ML estimates for materials that may not exist:

ML-HSE06+SOC run on interface of InAlP (In fraction 0.6875) with InAlAs (In fraction 0.25) grown on InP(001) finished: estimated first layer's gap = 1.83 eV